Neural-network predictions for possibly hypothetical materials (not calculations).

C12H22O2 (P21, #4) was studied in ML-DFT-HSE06, where its predicted SOC-corrected band gap equals 6.08 eV.
Within ML-DFT-r2SCAN, Gd2RuAsP2O2 (P-4m2) is found to have a predicted SOC-corrected band gap of 0.00 eV.